A fitted model's guesses for known or invented materials:

compound & space group & case & method & remark & transition level below conduction band (+1/0) [eV] \\
\hline
CaSc$_2$TiO$_6$ (calcium scandium titanium oxide) & R3 & Nb$_{Ti}$ & ML-HSE & further charges may be stable & 1.0 \\
Ag$_3$NbS$_4$ (silver niobium sulfide) & P$\bar{4}$3m & F$_{S}$ & ML-r2SCAN+rVV10 with HSE06 band edges & further charges may be stable & 1.1 \\
La$_2$Al$_2$NiTe$_3$O$_{17}$ & P2$_1$/c & Te$_{Al}$ & ML-HSE & further charges may be stable & 0.9 \\
ordered Ge$_{0.25}$Si$_{0.75}$ & P$\bar{4}$m2 & Ga$_{Ge}$ & ML-HSE & further charges may be stable & 1.1 \\
CuGa4Sb4Te & R3m & La on Cu's site & ML-HSE & further charges may be stable & 0.1 \\
BP & F$\bar{4}$3m & Ge$_{B}$ & ML-HSE & further charges may be stable & 0.1 \\
AgAlSeS & Cc & Sr on Ag's site & ML-HSE & further charges may be stable & 0.0 \\
YBiO$_3$ (yttrium bismuth oxide) & R3c & Hf$_{Y}$ & ML-HSE & further charges may be stable & 0.9 \\
TaNAt$_2$ & Cmc2$_1$ & At$_{N}$ & ML-DD-RSH-CAM & further charges may be stable & 0.3 \\
CaIn$_2$O$_4$ (calcium indium oxide) & Fd$\bar{3}$m & Ni$_{In}$ & ML-HSE & further charges may be stable & 2.2 \\
Sr$_3$SiO$_5$ & P4/ncc & La$_{Sr}$ & ML-r2SCAN with HSE06 band edges & further charges may be stable & 0.4 \\
YbI3 & P-31m & interstitial H & ML-r2SCAN+rVV10 with HSE06 band edges & further charges may be stable & 0.7 \\
ordered In$_{0.75}$Al$_{0.25}$Sb & P$\bar{4}$3m & Sb$_{Al}$ & ML-DD-RSH-CAM & further charges may be stable & 0.1 \\
AgCd$_3$YS$_5$ (silver cadmium yttrium sulfide) & P1 & Cd$_{Ag}$ & ML-r2SCAN with HSE06 band edges & further charges may be stable & 0.0 \\
YVO$_4$ (yttrium vanadium oxide) & Cmcm & H$_{i}$ & ML-DD-RSH-CAM & further charges may be stable & 2.1 \\
ordered WSe$_{0.5}$S$_{1.5}$ & Pm & H$_{i}$ & ML-DD-RSH-CAM & further charges may be stable & 0.4 \\
Li$_3$BS$_3$ & Pnma & Cr$_{Li}$ & ML-DD-RSH-CAM & further charges may be stable & 2.2 \\
La$_4$N$_2$Se$_3$ & C2/c & I$_{Se}$ & ML-r2SCAN+rVV10 with HSE06 band edges & further charges may be stable & 0.0 \\
RbDyS$_2$ (rubidium dysprosium sulfide) & R$\bar{3}$m & Cl$_{S}$ & ML-r2SCAN+rVV10 with HSE06 band edges & further charges may be stable; 4f levels left out & 0.1 \\
triclinic Mg$_2$B$_2$O$_5$ & - & Ga$_{Mg}$ & ML-r2SCAN with HSE06 band edges & further charges may be stable & 2.3 \\
half-Heusler ZrRhSb & - & Se$_{Sb}$ & ML-DD-RSH-CAM & further charges may be stable & 0.0 \\
orthorhombic CaF$_2$ & - & Y$_{Ca}$ & ML-r2SCAN with HSE06 band edges & further charges may be stable & 1.0 \\
PdP2 & P21/c & O on P's site & ML-HSE & further charges may be stable & 0.3 \\
ordered Cd$_{0.5}$Zn$_{0.5}$Te & P$\bar{4}$m2 & In$_{Zn}$ & ML-r2SCAN+rVV10 with HSE06 band edges & further charges may be stable & 0.0 \\
Ca$_5$Si$_2$N$_6$ & C2/m & Li$_{Ca}$ & ML-HSE & further charges may be stable & 3.8 \\
CuB3P2Te2 & P-4m2 & Fe on Cu's site & ML-r2SCAN+rVV10 with HSE06 band edges & further charges may be stable & 0.7 \\
ordered Hg$_{0.5}$Cd$_{0.5}$Te & P$\bar{4}$m2 & Er$_{Hg}$ & ML-r2SCAN+rVV10 with HSE06 band edges & further charges may be stable; 4f levels left out & 0.0 \\
BaIn$_2$Te$_2$Se$_2$ & Cccm & Sr$_{Ba}$ & ML-HSE & further charges may be stable & 2.3 \\
Cu2BeGeS4 & I-42m & Sb on Ge's site & ML-r2SCAN with HSE06 band edges & further charges may be stable & 1.0 \\
Hf$_2$(GeN$_2$)N$_2$ & P$\bar{3}$m1 & Si$_{N}$ & ML-HSE & further charges may be stable & 0.8 \\
Sr$_5$Ga$_6$O$_{14}$ (strontium gallium oxide) & P2$_1$/c & La$_{Sr}$ & ML-r2SCAN with HSE06 band edges & further charges may be stable & 0.0 \\
Li$_2$ScIO$_6$ & R3 & Br$_{O}$ & ML-r2SCAN with HSE06 band edges & further charges may be stable & 1.4 \\